# Learned estimates of DFT results for materials that may not exist (not first-principles results)

compound; symmetry; theory; universal anisotropy index A^U
rhombohedral Y2Ag7Pd5O12; R3; ML-DFT (r2SCAN); 1.7
orthorhombic ThSi5Ir4Pt; Amm2; ML-DFT (r2SCAN); 0.21